Estimates from a network trained on simulations (not simulated directly).

Mg3NaO12P3Pd [C2/c]; ML-r2SCAN+rVV10; shear modulus 64 GPa